Rough figures, taken from calculations and perturbed at random.

Based on approximate r2SCAN, the segregation energy from bulk GaN for bismuth substituted for nitrogen at the interface of AlN grown on GaN(0001) (2.85·10¹⁴ at./cm²) is estimated at 0.0 eV.
The approximate HSE06 value of the metastable (+1/0) thermodynamic transition level below the conduction band edge for O on N's site next to S on N's site in wurtzite GaN (P63mc) is 0.3 eV.
With exchange and correlation described by approximate r2SCAN+rVV10 with HSE06 band edges, the Schottky barrier height for holes for cubic Ca₃SnO(110) with a tetragonal Nb₃B₂(100) overlayer (remark: this method failed a lab check: a barrier's change between two metals on one substrate) is -0.03 eV.
Next is La diffusing interstitially in α-quartz GeO₂ (P3₁21, no. 152, triply positive), where approximate HSE06 puts the E_m along [0 0 1] at about 0.63 eV.
System: N on As's site next to Se on As's site in zinc-blende GaAs (F-43m); functional: approximate r2SCAN; E_bind (N(As)⁰ + Se(As)⁺¹ -> (N(As)-Se(As))⁺¹, positive = bound): 0.1 eV.
The entry for In on Cd's site next to a vacancy of Cd in zinc-blende CdTe (F-43m) records the approximate HSE06 metastable (+1/0) thermodynamic transition level below the conduction band edge as about 1.17 eV.
The short answer is that the approximate r2SCAN work of separation with slabs frozen at the interface geometry for the a-Al₂O₃–Ni₃Au interface (remark: a learned potential made the glass) is 0.9 J/m2.
The value we adopt for the approximate r2SCAN+rVV10 with HSE06 band edges VBM of HgF₂ relative to RbCl of fluorite-type HgF₂(111)/cubic RbCl(100) is about -0.4 eV.
For the activation barrier for 3D migration (upper bound) of Au diffusing interstitially in 4H-SiC (P6₃mc, no. 186, singly positive), approximate r2SCAN yields 1.73 eV.
According to approximate HSE06, the metastable (−1/−2) thermodynamic transition level below the conduction band edge for a substitutional Si impurity at the Ga site neighboring a missing Ga atom (SiGa–VGa) in InGaZnO₄ (indium gallium zinc oxide) (P2/m, no. 10, compositionally ordered alloy) (remark: Si_Ga–v_Ga can rearrange into a lower defect) equals 1.7 eV.
